Surrogate-model predictions

ML-r2SCAN+rVV10 predicts that K2Se (110) [Fm-3m] deposited on ZnAs (010) [Pbca] has a work per unit area to separate the interface into two free surfaces of 0.8 J m-2. ML-r2SCAN+rVV10 gives HgIn (11-20) [R-3m] deposited on GeO2 (100) [P4_2/mnm] (remark: this method failed a lab check: work of separation) a work per unit area to separate the interface into two free surfaces of 0.6 J m-2. ML-r2SCAN+rVV10 gives Ca (111) [Fm-3m] deposited on Ti3O (0001) [P-31c] a work per unit area to separate the interface into two free surfaces of 2.2 J m-2. ML-r2SCAN+rVV10 gives P63/mmc Er(10-10) on Pm-3m K3OI(100) (remark: this method failed a lab check: work of separation) a work per unit area to separate the interface into two free surfaces of 1.5 J m-2. ML-r2SCAN+rVV10 gives I4/mmm Mn2Au(001) on Fm-3m NbN(100) a work per unit area to separate the interface into two free surfaces of 2.4 J m-2. ML-r2SCAN+rVV10 predicts that ThRh3 (111) [Pm-3m] deposited on GeO2 (10-10) [P3_121] (remark: this method failed a lab check: work of separation) has a work per unit area to separate the interface into two free surfaces of 3.4 J m-2. ML-r2SCAN+rVV10 gives Al (111) [Fm-3m] deposited on TiAl (001) [P4/mmm] a work per unit area to separate the interface into two free surfaces of 4.1 J m-2. ML-r2SCAN+rVV10 gives TaN (10-10) [P-6m2] deposited on BaNiO3 (10-10) [P6_3/mmc] (remark: this method failed a lab check: work of separation) a work per unit area to separate the interface into two free surfaces of 0.5 J m-2. ML-r2SCAN+rVV10 gives PdGe (111) [Pnma] deposited on RbHoO2 (10-11) [R-3m] (remark: this method failed a lab check: work of separation) a work per unit area to separate the interface into two free surfaces of 1.1 J m-2. ML-r2SCAN+rVV10 gives Pm-3m Ni3Ge(100) on Pm-3m Ca3SnO(100) (remark: this method failed a lab check: work of separation) a work per unit area to separate the interface into two free surfaces of 1.5 J m-2. ML-r2SCAN+rVV10 predicts that BaS (100) [Fm-3m] deposited on BiOCl (001) [P4/nmm] has a work per unit area to separate the interface into two free surfaces of 0.3 J m-2. ML-r2SCAN+rVV10 gives the Ca (111)/ZrC (110) interface (remark: this method has passed no lab check, and failed one on pairs that react) a reversible work per unit area to separate the interface into two free surfaces of 2.7 J m-2. ML-r2SCAN+rVV10 gives P213 CoSi(110) on F-43m SiGe(110) (remark: this method failed a lab check: work of separation) a work per unit area to separate the interface into two free surfaces of 2.3 J m-2. ML-r2SCAN+rVV10 gives CuAl2 (110) [I4/mcm] deposited on As2Se3 (010) [P2_1/c] (remark: this method failed a lab check: work of separation) a work per unit area to separate the interface into two free surfaces of 0.9 J m-2. ML-r2SCAN+rVV10 predicts that P63/mmc Tm(10-10) on Pm-3m SrTiO3(100) (remark: this method failed a lab check: work of separation) has a work per unit area to separate the interface into two free surfaces of 3 J m-2. ML-r2SCAN+rVV10 predicts that VB2 (10-11) [P6/mmm] deposited on Si3N4 (10-10) [P6_3/m] (remark: this method failed a lab check: work of separation) has a work per unit area to separate the interface into two free surfaces of 2.7 J m-2. ML-r2SCAN+rVV10 gives I4/mmm TaNi2(110) on P63/mmc NiSb(10-10) a work per unit area to separate the interface into two free surfaces of 2.8 J m-2. ML-r2SCAN+rVV10 predicts that Pt3Si (11-1) [C2/m] deposited on Nb (100) [Im-3m] has a work per unit area to separate the interface into two free surfaces of 4.7 J m-2. ML-r2SCAN+rVV10 gives SrTl (110) [Pm-3m] deposited on NbRh3 (110) [Pm-3m] a work per unit area to separate the interface into two free surfaces of 3.1 J m-2. ML-r2SCAN+rVV10 predicts that NbSi2 (0001) [P6_222] deposited on TiSi2 (001) [Fddd] has a work per unit area to separate the interface into two free surfaces of 4.7 J m-2. ML-r2SCAN+rVV10 predicts that Co2MnGa (110) [Fm-3m] deposited on AuI (001) [P4_2/ncm] (remark: this method failed a lab check: work of separation) has a work per unit area to separate the interface into two free surfaces of 0.7 J m-2. ML-r2SCAN+rVV10 gives Cmcm CaAg(010) on Imma BaAg2(112) a work per unit area to separate the interface into two free surfaces of 1.1 J m-2. ML-r2SCAN+rVV10 predicts that TiGa3 (001) [I4/mmm] deposited on YSi2 (101) [I4_1/amd] has a work per unit area to separate the interface into two free surfaces of 2.3 J m-2. ML-r2SCAN+rVV10 gives BaCO3 (001) [Pnma] deposited on RbNdO2 (0001) [R-3m] a work per unit area to separate the interface into two free surfaces of 0.7 J m-2. ML-r2SCAN+rVV10 predicts that CoAl (100) [Pm-3m] deposited on Mo3Ge (100) [Pm-3n] has a work per unit area to separate the interface into two free surfaces of 5.7 J m-2. ML-r2SCAN+rVV10 gives Ta2C (0001) [P-3m1] deposited on CoGe2 (110) [Cmce] a work per unit area to separate the interface into two free surfaces of 4.8 J m-2. ML-r2SCAN+rVV10 gives La (0001) [P6_3/mmc] deposited on CrB4 (001) [Pnnm] a work per unit area to separate the interface into two free surfaces of 3.3 J m-2. ML-r2SCAN+rVV10 predicts that Fm-3m Co(100) on P312 SrGeTeO6(11-20) (remark: this method failed a lab check: work of separation) has a work per unit area to separate the interface into two free surfaces of 2.2 J m-2. ML-r2SCAN+rVV10 gives TaAs (103) [I4_1md] deposited on InBi (001) [P4/nmm] a work per unit area to separate the interface into two free surfaces of 0.7 J m-2. ML-r2SCAN+rVV10 gives YSi2 (10-11) [P6/mmm] deposited on InSe (0001) [P6_3/mmc] (remark: this method failed a lab check: work of separation) a work per unit area to separate the interface into two free surfaces of 0.3 J m-2. ML-r2SCAN+rVV10 gives Fm-3m YSb(100) on P63/mmc Ti2GaN(10-11) a work per unit area to separate the interface into two free surfaces of 1.5 J m-2. ML-r2SCAN+rVV10 predicts that YNi2 (100) [Fd-3m] deposited on Zr3GeO8 (001) [I-42m] (remark: this method failed a lab check: work of separation) has a work per unit area to separate the interface into two free surfaces of 2.7 J m-2.